A fitted model's guesses for known or invented materials (not first-principles results):

Task: estimate the ML-DFT (r2SCAN) result for Sr$_{6}$BaHf(BO$_{3}$)$_{6}$ in R-3.
Answer: ab-plane hole mass 11 m_0

Q: What does ML-DFT (r2SCAN) give for Y$_{2}$Ni$_{3}$ZnSn$_{4}$ in P-4m2?
A: The imaginary part of the dielectric constant due to interband transitions at 0.5 eV is 45.

Q: What does ML-r²SCAN+U give for Ba$_{2}$SrCo$_{2}$O$_{6}$ in R-3m?
A: The separation between the lowest conduction band and the next one of the same spin is 0.0 eV.

Task: estimate the ML-r²SCAN+rVV10 result for CaIn$_{2}$Se$_{4}$ in I-4.
Answer: band gap pressure coefficient 19 meV/GPa

Task: estimate the ML-DFT (r2SCAN) result for La$_{3}$Ni$_{4}$Zn$_{2}$ in C2/m.
Answer: root-mean-square Fermi velocity 3.3 ×10⁵ m/s

Q: What does ML-r²SCAN+rVV10 shifted to the HSE06 gap give for CsHgIrCl$_{6}$ in P312?
A: The birefringence at 589 nm is 0.12.

Task: estimate the ML-r²SCAN and HSE06 result for Gd4TiGeO10 in P21.
Answer: frequency of the most intense IR-active phonon 390 cm-1

Q: What does ML-r²SCAN+rVV10 shifted to the HSE06 gap give for C12H11N2O8Ba in P21/m?
A: The photon energy hν at the 1 per micron onset of direct absorption is 3.4 eV.

Task: estimate the ML-r²SCAN shifted to the HSE06 gap result for LiBeC$_{2}$H$_{5}$F$_{4}$ in Pna2$_{1}$.
Answer: n(589 nm) 1.4

Q: What does ML-r²SCAN+rVV10 give for VGa$_{2}$Sn$_{2}$O$_{5}$ in Pm?
A: The largest atomic magnetic moment is 1.5 Bohr magnetons.

Q: What does ML-DFT (r2SCAN) give for Ce$_{3}$Zr$_{3}$Ag$_{2}$O$_{12}$ in I4/mmm?
A: The electronic density of states at the Fermi level N(E$_{F}$) is 0.55 per eV per atom.

Task: estimate the ML-DFT (r2SCAN) result for Fe$_{3}$Au$_{3}$Pd$_{2}$ in Pmmm.
Answer: elastic modulus (E) 132 GPa

Q: What does ML-DFT (r2SCAN) give for SrCuAgZn$_{2}$ in I-4m2?
A: The mean ε2 over 800–2500 nm (interband only, no Drude term) is 38.

Q: What does ML-DFT (r2SCAN) give for UReB$_{4}$ in Cmmm?
A: The −ε′/ε″ (633 nm) is 0.0.

Q: What does ML-r²SCAN+rVV10 give for Ba$_{2}$Ca$_{4}$B$_{2}$Rh$_{3}$ in P-3m1?
A: The single-crystal elastic constant C11 is 86 GPa.

Task: estimate the ML-DFT (r2SCAN) result for V3Ni4P3 in Pnma.
Answer: imaginary part of the dielectric constant due to interband transitions at 1.25 eV 34

Task: estimate the ML-DFT (r2SCAN) result for Ni4AgHf in C2/m.
Answer: maximum ρλ over the transport axes 15 ×10⁻¹⁶ Ω m²

Q: What does ML-r²SCAN+rVV10 with HSE06 band edges give for a Mg-on-Ca antisite (MgCa) in Ca$_{3}$Mg$_{2}$SiSe$_{3}$S$_{4}$ in Immm (Δμ at the growth limit of lowest defect ΔH$_{f}$) (remark: further charges may be stable)?
A: The formation energy at the VBM for charge state 0 is 0.1 eV.

Q: What does ML-DFT (r2SCAN) give for YbIn in Pm-3m?
A: The bulk modulus divided by modulus of rigidity is 1.9.

Task: estimate the ML-DFT (r2SCAN) result for AcSc$_{2}$Ti$_{18}$Ir$_{15}$ in P-1.
Answer: maximum ρλ over the transport axes 42 ×10⁻¹⁶ Ω m²

Q: What does ML-DFT (r2SCAN) give for Li$_{2}$Ga$_{2}$SiS$_{6}$ in Cc?
A: The vibrational contribution to the free energy at 600 K is -99 meV/atom.

Task: estimate the ML-DFT (r2SCAN) result for Sr$_{2}$AgAu$_{6}$Ge in C2/m.
Answer: ρ$_{calc}$ 11 g/cm^3

Task: estimate the ML-DFT (r2SCAN) result for Na$_{12}$B$_{4}$Se$_{3}$O$_{9}$ in P2$_{1}$/m.
Answer: E$_{coh}$ per atom 4.5 eV/atom

Q: What does ML-DFT (r2SCAN) give for Ti$_{3}$Ru$_{2}$Ga$_{4}$ in C2/m?
A: The real relative permittivity (n² − k²) at 633 nm is 4.